Approximate values from a learned model:

1. R-3m RbSmSe2(10-14) on I-43d Bi4Ge3O12(100): ML-r²SCAN+rVV10 with HSE06 band edges (remark: 4f levels left out) VBO (RbSmSe2 − Bi4Ge3O12) 1.96 eV